To the reader: each result here is what a machine-learned model estimates the named functional would give, not a calculation or measurement. Some random noise has been added.

For a system consisting of Hf(0001) deposited over C at a dose of 9.6e14 cm^-2 on Ta2C(01-11) (anti-CdI2 structure) (remark: this method has passed no lab check, and failed one on pairs that react), the ML-estimated r2SCAN+rVV10 relaxed separation work is 3.7 J/m².
Modelling the nearest-neighbour pair of C occupying one O site and C on the Y sublattice in Y2O3 (Ia-3) with ML-estimated HSE06, one finds that the binding energy (neutral pair relative to its separate neutral parts, positive if bound) is 6.24 eV.
With exchange and correlation described by ML-estimated r2SCAN+rVV10, the film-substrate work of separation (including relaxation, with the impurity remaining on the surface where it is more stable) for a layer of Pd(001) on a substrate of PtCoO2(01-12) (delafossite structure) with 1/3 ML of Mg sandwiched between them (remark: this method has passed no lab check, and failed one on pairs that react) is about 2.2 J/m².
If you need the neutral complex binding energy for Ge containing the H_Ge substitutional defect and a single Cl interstitial as nearest neighbours, ML-estimated HSE06 gives 2.35 eV.
Going by ML-estimated r2SCAN, the segregation energy (dopant energy at the best interface site minus that inside the semiconductor) for one B atom in place of a host Si atom where Ta2Si meets Si(001) (remark: an idealized interface) should be about -1.35 eV.
The ML-estimated r2SCAN functional places the segregation energy (negative when the best interface site is more stable than a site inside the semiconductor) for C at an interstitial site placed at the Y3Si5-on-Ge(110) interface (remark: an idealized interface) at -3.6 eV.
The relaxed adhesion energy (work per area to split the interface, minimized over which surface keeps the impurity) obtained with ML-estimated r2SCAN for Pt(111) deposited over 0.89 ML of C on Ga-ended Ti2GaC(0001) (211 MAX structure) (remark: not checked against measurements) is 0.94 J/m2.
Note on the nearest-neighbour configuration of a single Zr interstitial and the Pt_Ge substitutional defect in GeO2 (P3121): pair stabilization energy (energy saved by combining two neutral defects into a neutral complex) with ML-estimated HSE06 is 6.7 eV.
Checked the ML-estimated r2SCAN energy of segregation (dopant at the optimal interface site minus dopant in the semiconductor) for an extra Ta atom between lattice sites at the interface between PdSn3 and SiGe(001) (remark: an idealized interface) and got -1.6 eV.
Going by ML-estimated r2SCAN, the interface segregation energy (referenced to the dopant inside the semiconductor, negative if the best interface site attracts it) for Cr at an interstitial site at an interface site in the NiSi/Ge(001) stack (remark: an idealized interface) should be -2.8 eV.
[ML-estimated r2SCAN+rVV10] The separation energy per unit area (after relaxation, impurity kept on the side that minimizes the energy) for Pt3Sn(111) bonded to V-ended VB2(0001) (aluminium diboride structure) with Ti impurities at 1.1e15 cm⁻² in between (remark: this method has passed no lab check, and failed one on pairs that react) is about 5.35 J/m².
Note on one Cl atom adsorbed on the sheet paired with a vacancy left by a missing Se atom at nearest-neighbour distance in monolayer WSe2: binding energy (drop in energy from two distant neutral defects to one neutral pair) with ML-estimated HSE06 is 3.6 eV.
The value we adopt for the ML-estimated r2SCAN interface segregation energy (lowest-energy interface site minus semiconductor bulk site) of interstitial Zr at the plane of contact between Bi and Si(001) (remark: an idealized interface) is -1.3 eV.
The ML-estimated HSE06 defect-pair binding energy for Zr on a host lattice site next to Mn substituting for Si in silicon (remark: all defects neutral) is about 1.88 eV.
Next is Au(111) on ζ-Fe2N-type W2C(111) with B at a coverage of 1.00 ML between them (remark: not checked against measurements), where ML-estimated r2SCAN puts the relaxed interfacial work of separation at about 1.37 J/m2.
In the case of the CMg2V complex in silicon (remark: all defects neutral), the total cluster binding energy from ML-estimated HSE06 is 4.4 eV.
What does ML-estimated HSE06 give for the pair binding energy of interstitial Sc immediately neighbouring the Na interstitial in HfSiO4 (remark: all defects neutral)? 0.3 eV.
